Q: What does ML-r2SCAN+U and HSE06 give for Cr4 O5 (Cmcm)?
A: The static dielectric constant ε0 is 13.

Q: What does ML-DFT (r2SCAN) give for RbTe2O6 (R-3m)?
A: The static dielectric constant ε0 is 23.

Task: estimate the ML-r2SCANh result for YZrO2N (C2/m).
Answer: static dielectric constant ε0 19

Q: What does ML-r2SCAN+U+rVV10 and HSE06 give for FeSnAt3SeI3 (C2/m)?
A: The static dielectric constant ε0 is 15.

Q: What does ML-DFT (r2SCAN) give for Mg3 Mn1 Te4 (Pmn21)?
A: The static dielectric constant ε0 is 8.

Q: What does ML-r2SCAN+U and HSE06 give for Ca2 Fe1 O6 Sb1 (I4/m)?
A: The static dielectric constant ε0 is 20.

Task: estimate the ML-r2SCAN and r2SCAN+rVV10 result for Cs2RbPO4 (Imm2).
Answer: static dielectric constant ε0 7

Q: What does ML-r2SCAN+U give for CaV2O6 (calcium metavanadate) (C2/m)?
A: The static dielectric constant ε0 is 10.